Surrogate-model predictions

ML-predicted r²SCAN+rVV10 predicts that Au(001) on a TiO₂(100) (rutile structure) substrate (remark: this method failed a lab check: a work of adhesion's change between two substrates) has a work of separation of 0.5 J/m2.

ML-predicted r²SCAN+rVV10 gives CdTe(111)A/Be₂C(111) a work of separation of 0.4 J/m2.

ML-predicted r²SCAN+rVV10 gives Fm-3m ErAs(100) on Pm-3m MgAg(111) a work of separation of 1.4 J/m2.

ML-predicted r²SCAN+rVV10 gives Pd₄Se(001)/Ca₂Ta₂O₇(100) (remark: this method failed a lab check: work of separation) a work of separation of 1.2 J/m2.